Surrogate-model predictions

Crystal & Method & Remark & Interfacial work of separation [J m⁻²] \\
\hline
R-3m SnSb2Te4(0001) with a P4/mmm TiAl(101) overlayer & ML-predicted r2SCAN+rVV10 & this method failed a lab check: work of separation & 1.3 \\
P4/nmm CaHBr(001) with a Pmmn Cu3Sn(001) overlayer & ML-predicted r2SCAN+rVV10 & this method failed a lab check: work of separation & 0.2 \\